The numbers that follow are not calculations or measurements: all are machine-learned estimates of what the specified method would give. Some random noise has been added.

In this work, the defect-defect binding energy for a single Si atom replacing Se next to Re on the W sublattice in WSe2 (P63/mmc) (remark: all defects neutral) at the ML-estimated HSE06 level is about 0.99 eV.
With ML-estimated HSE06, the association energy (energy released on pairing, with all species neutral) for a single O vacancy immediately neighbouring a single Ti atom replacing Zn in ZnO (P63mc) is -0.2 eV.
The ML-estimated HSE06 value of the binding energy for the first-neighbour pair formed by the B interstitial and substitutional Li on the Sc site in Sc2O3 (Ia-3) (remark: all defects neutral) is 7.0 eV.
If you need the defect-pair binding energy for C on the O sublattice paired with one Ag atom in an interstitial position at nearest-neighbour distance in θ-Al2O3 (remark: all defects neutral), ML-estimated HSE06 gives 3.2 eV.
ML-estimated HSE06 complex binding energy (sum of the two neutral formation energies minus that of the neutral pair) for Li on the B sublattice directly beside the V_B defect in BAs: 1.6 eV.
The ML-estimated HSE06 data give the binding energy (energy released when two neutral defects form a neutral pair) for the nearest-neighbour pair of a single As atom replacing Al and B on the Al sublattice in α-Al2O3 as 1.9 eV.
Next is P substituting for O and the Sn_Zr substitutional defect in adjacent positions in the ZrO2 (P21/c) lattice (remark: all defects neutral), where ML-estimated HSE06 puts the pairwise binding energy at 0.85 eV.
What does ML-estimated HSE06 give for the binding energy (drop in energy from two distant neutral defects to one neutral pair) of As at a site normally held by Te and the P-on-Te substitution on neighbouring sites in zinc-blende ZnTe? about 0.1 eV.
Estimated pair dissociation energy (energy needed to split the neutral pair into isolated neutral defects) for F at a site normally held by O with the Na_i defect as its nearest neighbour in HfO2 (Pca21) (ML-estimated HSE06): 0.55 eV.
Within ML-estimated HSE06, the pair stabilization energy (energy saved by combining two neutral defects into a neutral complex) for a single Cr interstitial in the first coordination shell of one Cu atom in place of a host Ga atom in GaAs (F-43m) comes to about 1.9 eV.
Within ML-estimated HSE06, the defect-pair binding energy (all species neutral, positive for attraction) for Si occupying one Sb site as a nearest neighbour of the Si-on-Sb substitution in zinc-blende GaSb comes to -0.1 eV.
For a pair of adjacent defects in monolayer WS2 comprising the Au-on-W substitution and the S adatom, ML-estimated HSE06 gives the neutral-pair binding energy (positive when the pair is more stable than its separate neutral parts) as 1.3 eV.
